Estimated by a model fitted to DFT

Task: estimate the surrogate r2SCAN+rVV10 result for Cmcm VB(001) on Cmcm ZrSi2(021).
Answer: separation work 3.8 J/m2

Task: estimate the surrogate r2SCAN+rVV10 result for I41md NbAs(001) on Pnnm RuP2(010) (remark: this method failed a lab check: work of separation).
Answer: separation work 3.9 J/m2